formula & space group & case & method & remark & result \\
\hline
Fr₂ZnTiS₄ & #70 & point defect Ge_Ti, in the growth limit that most favours this defect & ML-r2SCAN+rVV10 with HSE06 band edges & further charges may be stable & formation energy with the Fermi level at midgap 0.04 eV \\
rhombohedral BaTiO₃(11-20)/CuBS₂(101) interface & - & - & ML-r2SCAN+rVV10 & this method failed a lab check & interface separation energy 1.01 J/m² \\
BaYAgO₂S(011) surface & #63 & - & ML-r2SCAN+rVV10 & - & surface energy 0.91 J/m² \\
C26H28CoF2N4O10 & P-1 & - & ML-HSE06 & - & predicted band gap E_g 3.56 eV \\
NdS(100)/Bi₄Si₃O₁₂(110) interface & - & - & ML-r2SCAN+rVV10 & this method failed a lab check & interface separation energy 1.62 J/m² \\
KTaₓSb₁₋ₓO₃ (x = 0.5)/AgTaO₃ heterojunction on AgNbO₃(001) & - & - & an ML model of a dielectric-dependent hybrid+SOC & this method failed a lab check & conduction band offset E_c(AgTaO₃) − E_c(KTa₀.₅Sb₀.₅O₃) -0.94 eV \\
AgY₂AlO₅ & #187 & - & ML-r2SCAN & - & optical dielectric constant 4.07 \\
Si7Ag12Rh14Au17 & P-62m & - & ML-r2SCAN, quasi-harmonic to first order & - & direction-averaged linear expansion coefficient α_L(300 K) computed with the r2SCAN functional 14.0 ×10⁻⁶ K⁻¹ \\